Estimated by a model fitted to DFT

compound	space group	case	method	neutral complex dissociation energy [eV]
monoclinic ZrO2	P21/c	nearest-neighbour pair of the Hf-on-Zr substitution and the S-on-O substitution	ML-HSE06	-0.03